ordered Mg0.5Zn0.5S [R3m], Mg_Zn–Zn_Mg double antisite, charge: 0 by ML-r2SCAN+rVV10 => formation energy of a close antisite pair -0.12 eV